Approximate values from a learned model for known or invented materials:

We ran an ML model of a learned potential on melt-quenched amorphous Si–La–Ta–O (16.5 at.% Si, 14.4 at.% La, 4.2 at.% Ta and 65 at.% O) and found that its density is 4.8 g/cc.